ML-r²SCAN gives Zn3Rh5Si2 (P4/mbm) a predicted VBM–CBM gap of 0.00 eV.
ML-r²SCAN gives Zn2NpF8 (I4/mmm, No. 139) a CBM effective mass of 22.9 m0.
ML-r²SCAN gives C10H9N3O3(010) (P-1, No. 2) a surface energy σ of 0.07 J m⁻².
ML-r²SCAN predicts that Zr3CoGa5 (P-62m, No. 189) has a predicted VBM–CBM gap of 0.00 eV.
ML-r²SCAN gives Ca and Al on each other's sites in Ca3Ag2Al9 (Immm, No. 71) (charge: 0) an antisite pair formation energy (nearby sites) of 1.94 eV.
ML-r²SCAN predicts that amorphous Lu58W22S20 oxide (remark: a learned potential made the glass) has a dielectric constant κ (static) of 11.3.
ML-r2SCAN+rVV10 gives Pm-3m ScAl3(100) on Pnma BiCuS2(001) (remark: this method failed a lab check) a separation work of 1.63 J m⁻².
ML-r²SCAN predicts that Ti2Si3Pd3(116) (I4mm, No. 107) has a surface energy σ of 1.46 J m⁻².
ML-HSE predicts that Sr6ScFe(BO3)6(21-31) (R-3, No. 148) (from the bulk band edges) has a VBM depth below vacuum of 6.84 eV.
ML-r²SCAN gives Ti27Mn18Te10 (Amm2, No. 38) a predicted VBM–CBM gap of 0.00 eV.
ML-r2SCAN with hybrid band edges gives a film of a-Ti0.9Sc0.1O1.95 on SiGe3 (remark: a learned potential made the glass; this method failed a lab check) a conduction-band offset ΔEc (Ti0.9Sc0.1O1.95 minus SiGe3) of 0.79 eV.
ML-r2SCAN+rVV10 gives amorphous Ta0.79Si0.21O2.4 (remark: a learned potential made the glass) an E-modulus of 84 GPa.
ML-r2SCAN+rVV10 with HSE06 band edges predicts that the interface between Rh(111) and LiYF4(112) has an n-type barrier height of 4.57 eV.
ML-r2SCAN with HSE06's shift gives amorphous Si51Hf28Al21 oxide (remark: a learned potential made the glass; this method failed a lab check) a predicted E_Tauc of 6.15 eV.
ML-r2SCAN+rVV10 predicts that a film of hexagonal BeO(0001)A on bcc W(110) (remark: this method failed a lab check) has a separation work of 2.49 J m⁻².
ML-r²SCAN predicts that Co2Zn2Ge (P-3m1) has an elastic shear modulus of 61 GPa.
ML-HSE06 + spin-orbit coupling predicts that InAs/InAs0.75Sb0.25 on GaSb(110) (remark: this method failed a lab check) has a band offset CBM(InAs0.75Sb0.25) − CBM(InAs) of 0.14 eV.
ML-r²SCAN gives TaYO4(114) (I4_1/a, No. 88) a VBM depth below vacuum of 7.17 eV.
ML-r2SCAN+rVV10 with HSE06 band edges predicts that Ir(001) on PbWO4(101) (scheelite structure) has an n-type barrier height of 2.37 eV.
ML-r2SCAN+U predicts that Ba8MnMo7O32 (P2, No. 3) has a bulk modulus of 58 GPa.
ML-r2SCAN with HSE06 band edges gives Sc on AlN(10-10) (remark: this method failed a lab check) an n-type barrier height of 2.36 eV.
ML-HSE gives C7H5MnNO5(010) (P2_1/c, No. 14) (from the bulk band edges) a VBM depth below vacuum of 6.02 eV.
ML-r2SCAN+rVV10 predicts that Tl2GeS3 (P2_1/c, No. 14) has a heat of formation of -0.52 eV/atom.
ML-r2SCAN+rVV10 predicts that Ti and Mo on each other's sites in TiTaMoO6 (P-31c, No. 163) (charge: 0) has an antisite pair formation energy (nearby sites) of 0.48 eV.
ML-r2SCAN with HSE06 band edges predicts that ZrGa/InAlAs2(001) (remark: this method failed a lab check) has an n-type barrier height of 0.47 eV.
ML-r2SCAN+rVV10 predicts that CdS2O5 (C2/c, No. 15) has a bulk modulus of 34.3 GPa.
ML-r2SCAN+rVV10 with HSE06 band edges predicts that a film of cubic MgRh2O4(110) on tetragonal CuInS2(101) has a band offset VBM(MgRh2O4) − VBM(CuInS2) of -0.74 eV.
ML-r²SCAN gives TaCu3(021) (Pmmn, No. 59) a workfunction of 4.66 eV.
ML-r²SCAN predicts that amorphous Al0.43Y0.24Si0.24Sc0.09O1.62 (remark: a learned potential made the glass) has an energy of formation of -3.30 eV/atom.
ML-HSE06 + spin-orbit coupling predicts that the InxGa1−xAs (x = 0.25)/In0.375Ga0.625As0.25P0.75 heterojunction, (001) orientation, at the in-plane lattice constant of GaAs (remark: this method failed a lab check) has a band offset CBM(In0.375Ga0.625As0.25P0.75) − CBM(In0.25Ga0.75As) of 0.33 eV.
ML-r²SCAN predicts that Ca8Cu16Ir12PdPt3 (P-1) has an elastic shear modulus of 54 GPa.
ML-RPBE gives In31Nb29O(001) (Cm, No. 8) a H adsorption energy (RPBE) of -0.01 eV.